film of NiAl(110) on MgTiO3(0001) (ilmenite type)
functional: ML-r2SCAN+rVV10 with HSE06 band edges
electron barrier: 1.3 eV

film of Mo(110) on Pb-terminated PbTiO3(100) (tetragonal perovskite type)
functional: ML-r2SCAN+rVV10 with HSE06 band edges
electron barrier: 0.7 eV

film of W(110) on C(111) (diamond structure)
functional: ML-r2SCAN+rVV10 with HSE06 band edges
electron barrier: 4.1 eV

film of Al3Sc(111) on PbO(001) (litharge type)
functional: ML-r2SCAN+rVV10 with HSE06 band edges
electron barrier: 0.7 eV

Re(0001) on ZnWO4(010) (wolframite structure)
functional: ML-r2SCAN+rVV10 with HSE06 band edges
electron barrier: 0.5 eV

film of Na(110) on Nb2O5(110) (B-type pentoxide type)
functional: ML-r2SCAN+rVV10 with HSE06 band edges
electron barrier: 0.3 eV

film of Pd(001) on C(001) (diamond structure)
functional: ML-r2SCAN+rVV10 with HSE06 band edges
electron barrier: 4.5 eV

film of Cr(110) on Si-terminated La2SiO5(010) (X1 oxyorthosilicate type)
functional: ML-r2SCAN+rVV10 with HSE06 band edges
electron barrier: 1.8 eV

film of V(110) on C(111) (diamond structure)
functional: ML-r2SCAN+rVV10 with HSE06 band edges
electron barrier: 4.0 eV

film of Os(0001) on LiYF4(112) (scheelite type)
functional: ML-r2SCAN+rVV10 with HSE06 band edges
electron barrier: 4.5 eV

TiN(001) on ThO2(110) (fluorite structure)
functional: ML-r2SCAN+rVV10 with HSE06 band edges
electron barrier: 2.1 eV

film of Pd(001) on BP(110) (zinc blende type)
functional: ML-r2SCAN+rVV10 with HSE06 band edges
electron barrier: 1.5 eV

film of Bi(0001) on LiCl(110) (rock salt type)
functional: ML-r2SCAN+rVV10 with HSE06 band edges
electron barrier: 4.1 eV

film of Ca(001) on KBr(001) (rock salt type)
functional: ML-r2SCAN+rVV10 with HSE06 band edges
electron barrier: 0.7 eV

Sn(100) on MgSiN2(010) (β-NaFeO2 structure)
functional: ML-r2SCAN+rVV10 with HSE06 band edges
electron barrier: 2.8 eV

film of Tl(0001) on SnO2(100) (rutile type)
functional: ML-r2SCAN+rVV10 with HSE06 band edges
electron barrier: -0.7 eV

film of Bi(0001) on HfGeO4(001) (scheelite type)
functional: ML-r2SCAN+rVV10 with HSE06 band edges
electron barrier: 1.7 eV

film of Fe(110) on SrO(110) (rock salt type)
functional: ML-r2SCAN+rVV10 with HSE06 band edges
electron barrier: 1.2 eV

film of Cu(111) on MgF2(101) (rutile type)
functional: ML-r2SCAN+rVV10 with HSE06 band edges
electron barrier: 3.4 eV

film of Ru(0001) on TiO2(001) (brookite structure)
functional: ML-r2SCAN+rVV10 with HSE06 band edges
electron barrier: 0.8 eV

film of Rh(111) on AlPO4(10−12) (berlinite type)
functional: ML-r2SCAN+rVV10 with HSE06 band edges
electron barrier: 3.2 eV

film of Sr(001) on La2SiO5(100) (X1 oxyorthosilicate type)
functional: ML-r2SCAN+rVV10 with HSE06 band edges
electron barrier: 1.3 eV

film of Rh(001) on BaWO4(101) (scheelite type)
functional: ML-r2SCAN+rVV10 with HSE06 band edges
electron barrier: 2.5 eV

film of Sn(100) on Ta3N5(011) (pseudobrookite type)
functional: ML-r2SCAN+rVV10 with HSE06 band edges
electron barrier: 0.0 eV

film of Ru(0001) on TeO2(101) (paratellurite type)
functional: ML-r2SCAN+rVV10 with HSE06 band edges
electron barrier: 1.8 eV

film of Sb(0001) on AlF3(11−20) (rhombohedral trifluoride type)
functional: ML-r2SCAN+rVV10 with HSE06 band edges
electron barrier: 1.6 eV

film of RuAl(110) on ZnGa2O4(001) (spinel type)
functional: ML-r2SCAN+rVV10 with HSE06 band edges
electron barrier: 0.8 eV

film of Cu(111) on Si3N4(0001) (α-silicon nitride structure)
functional: ML-r2SCAN+rVV10 with HSE06 band edges
electron barrier: 4.0 eV

film of Y(0001) on La2O3(0001) (A-type sesquioxide type)
functional: ML-r2SCAN+rVV10 with HSE06 band edges
electron barrier: 0.8 eV

film of Nb(110) on La2SiO5(100) (X1 oxyorthosilicate type)
functional: ML-r2SCAN+rVV10 with HSE06 band edges
electron barrier: 1.8 eV

film of Pt(001) on Mg-terminated KMgF3(001) (cubic perovskite type)
functional: ML-r2SCAN+rVV10 with HSE06 band edges
electron barrier: 5.6 eV

film of TiN(001) on K-terminated KMgF3(001) (cubic perovskite type)
functional: ML-r2SCAN+rVV10 with HSE06 band edges
electron barrier: 3.0 eV